Estimated by a model fitted to DFT

Formula; Space group; Case; Method; Remark; Result
α-quartz SiO2; P3221; I on O's site next to S on O's site; surrogate DFT-HSE06; shallow levels aren't counted; acceptor level (0/−1) above Ev 7.6 eV
monoclinic hafnia; -; Lu_Hf–Re_Hf pair; ML-estimated DFT-HSE06; shallow levels aren't counted; donor level (+1/0) above Ev 2.79 eV
wurtzite BeO; P63mc; Lu on Be's site next to interstitial H; surrogate DFT-HSE06; shallow levels aren't counted; transition level (0/−2) above Ev 8.91 eV
molybdenite (molybdenum disulphide); P6₃/mmc; Te_S–Cᵢ pair; ML-DFT-HSE06; shallow levels aren't counted; acceptor level (0/−1) above Ev 1.34 eV
cubic calcium fluoride; -; W_Ca–Liᵢ pair; ML-estimated DFT-HSE06; shallow levels aren't counted; acceptor level (0/−1) above Ev 8.12 eV
4H-silicon carbide; P6₃mc; B_C–Kᵢ pair; ML-DFT-HSE06; shallow levels aren't counted; donor level (+1/0) above Ev 0.26 eV
A-type lanthana; -; C_La–F_O pair; surrogate DFT-HSE06; shallow levels aren't counted; transition level (−2/−4) above Ev 4.19 eV
diamond cubic Si; Fd-3m; interstitial C next to interstitial Ni; estimated DFT-HSE06; shallow levels aren't counted; acceptor level (0/−1) above Ev 0.98 eV
bixbyite indium(III) oxide; Ia-3; Ca_In–Si_In pair; surrogate DFT-HSE06; shallow levels aren't counted; donor level (+1/0) above Ev 0.7 eV
α-Al2O3; R-3c; Li on Al's site next to Zr on Al's site; estimated DFT-HSE06; shallow levels aren't counted; double donor level (+2/+1) above Ev 0.27 eV
rhombohedral LAO; -; Hf_La–Li_La pair; surrogate DFT-HSE06; shallow levels aren't counted; double donor level (+2/+1) above Ev 0.16 eV
fluorite cerium dioxide; -; Na_Ce–Naᵢ pair; ML-DFT-HSE06; shallow levels aren't counted; transition level (0/−2) above Ev 1.21 eV
zinc-blende ZnSe; F-43m; Zn on Se's site next to interstitial Fe; estimated DFT-HSE06; shallow levels aren't counted; triple donor level (+3/+2) above Ev 0.61 eV
wurtzite AlN; P63mc; Ca on Al's site next to W on Al's site; ML-estimated DFT-HSE06; shallow levels aren't counted; double donor level (+2/+1) above Ev 2.12 eV
cubic Sc2O3; Ia-3; vacancy of O next to interstitial vanadium (V, which isn't a vacancy); ML-predicted DFT-HSE06; shallow levels aren't counted; donor level (+1/0) above Ev 4.62 eV
HfZrO4; Pc; Fe on Hf's site next to Ta on Zr's site, an ordered alloy; ML-estimated DFT-HSE06; shallow levels aren't counted; triple donor level (+3/+2) above Ev 0.33 eV
cassiterite (tin dioxide); -; Sr_Sn–Zn_Sn pair; estimated DFT-HSE06; shallow levels aren't counted; donor level (+1/0) above Ev 0.37 eV
β-Si3N4; P63/m; Sr on Si's site next to a vacancy of Si; ML-estimated DFT-HSE06; shallow levels aren't counted; transition level (−3/−4) above Ev 3.44 eV
ZnTe; F-43m; As on Zn's site next to interstitial Zn; surrogate DFT-HSE06; shallow levels aren't counted; double donor level (+2/+1) above Ev 0.27 eV
monoclinic gallium(III) oxide; -; As_O–F_O pair; ML-predicted DFT-HSE06; shallow levels aren't counted; donor level (+1/0) above Ev 2.15 eV
hexagonal boron nitride; -; La_B–Nb_B pair; ML-estimated DFT-HSE06; shallow levels aren't counted; acceptor level (0/−1) above Ev 4.78 eV
2H-tungsten diselenide; -; Lu_W–P_Se pair; ML-DFT-HSE06; shallow levels aren't counted; triple acceptor level (−2/−3) above Ev 1.25 eV
cubic indium phosphide; F-43m; Ga_P–Y_In pair; ML-DFT-HSE06; shallow levels aren't counted; transition level (+4/+2) above Ev 0.04 eV
Si2N2O; Cmc21; Mg on Si's site next to O on N's site; ML-estimated DFT-HSE06; shallow levels aren't counted; acceptor level (0/−1) above Ev 1.13 eV
zinc-blende GaAs; F-43m; Fe on Ga's site next to In on Ga's site; ML-estimated DFT-HSE06; shallow levels aren't counted; acceptor level (0/−1) above Ev 0.52 eV
zinc-blende ZnS; -; Ga_Zn–V_Zn pair; estimated DFT-HSE06; shallow levels aren't counted; transition level (+1/−1) above Ev 0.59 eV
C (carbon); Fd-3m; palladium substitutional adjacent to vanadium in an interstitial position; ML-predicted DFT-HSE06; shallow levels aren't counted; acceptor level (0/−1) above Ev 3.86 eV
monoclinic zirconium dioxide; P2₁/c; Cu_Zr–P_Zr pair; ML-DFT-HSE06; shallow levels aren't counted; double donor level (+2/+1) above Ev 0.46 eV
InGaZnO4; P2/m; O on Ga's site next to Sn on In's site, an ordered alloy; estimated DFT-HSE06; shallow levels aren't counted; donor level (+1/0) above Ev 2.17 eV
zircon (ZrSiO₄); -; Ti_Zr–Hᵢ pair; estimated DFT-HSE06; shallow levels aren't counted; triple acceptor level (−2/−3) above Ev 6.43 eV